ML estimates for real and hypothetical materials (not first-principles results).

compound & space group & system & method & remark & result \\
\hline
interface of In₀.₁₂₅Ga₀.₈₇₅As with In₀.₅Al₀.₁₈₇₅Ga₀.₃₁₂₅As on Zn₀.₁₂₅Cd₀.₈₇₅Se(001) & - & - & ML-HSE06 with spin–orbit coupling & this method failed a lab check & conduction band lineup (In₀.₅Al₀.₁₈₇₅Ga₀.₃₁₂₅As measured from In₀.₁₂₅Ga₀.₈₇₅As) 0.09 eV \\
tetragonal Ga₄InMg₅ & No. 123 & (112)-oriented surface & ML-r2SCAN & - & E_vac − EF 3.81 eV \\
Ag4TiS4 & I-42m & - & ML-r2SCAN, quasi-harmonic to first order & - & direction-averaged linear expansion coefficient αL(300 K) computed with the r2SCAN functional 9.4 ppm/°C \\
rhombohedral Bi₂HgRb₄ & No. 166 & - & ML-HSE06 & - & estimated Eg 0.89 eV \\
YIr4In & F-43m & (110) surface & ML-r2SCAN & - & adsorption energy of H₂O calculated with the r²SCAN functional -0.87 eV \\
AuU4S3 & I4/mmm & - & ML-r2SCAN+rVV10 & - & shear elastic modulus 42.6 GPa \\
hexagonal Fe₃Sc₄ & No. 191 & (0001)-oriented surface & ML-RPBE & - & ΔE_C (RPBE) 1.10 eV \\
orthorhombic CoRb₂Se₂ & No. 72 & - & ML-r2SCAN+rVV10 and HSE06 & - & low-frequency dielectric constant 6.9 \\
triclinic HgB₃NAt₄Cl₂ & No. 2 & - & ML-r2SCAN+rVV10 & - & effective hole mass 0.87 m₀ \\
amorphous Al$_2$O$_3$-SiO$_2$-MgO (29.9 mol% Al$_2$O$_3$ and 27.3 mol% MgO, balance SiO$_2$) & - & - & ML-HSE06 & a learned potential made the glass & estimated E_gap (incl. tail states) 5.34 eV \\
chromium(110) on a TiAl-terminated Ti₃AlC(111) (antiperovskite structure) substrate & - & - & ML-r2SCAN+rVV10 & this method failed a lab check & W_sep 4.61 J m-2 \\
trigonal Ac₂H₂SeS & No. 164 & bromine incorporated on the sulfur sublattice & ML-HSE06 & further charges may be stable & (+1/0) thermodynamic transition level above the valence band edge 3.13 eV \\
tetragonal Y₂CaGeC & No. 123 & - & ML-r2SCAN & - & K0 79 GPa \\
monoclinic Ti₉Si₃N₈O₁₂ & No. 15 & - & ML-r2SCAN & - & estimated Eg 1.21 eV \\
orthorhombic Hf₃P₂S₂ & No. 65 & (116)-oriented surface & ML-r2SCAN & - & E_surf 0.72 J m-2 \\
zirconium ditelluride/1L-ZrSe₂ contact & - & - & ML-r2SCAN+rVV10 with HSE06 band edges & this method failed a lab check & n-type Schottky barrier 0.26 eV \\